Estimated by a model fitted to DFT

ML-r²SCAN+rVV10 gives Pm-3m FeNi3(111) on P-3m1 BaMg2P2(0001) (remark: this method failed a lab check: work of separation) a separation work of 1.88 J m-2.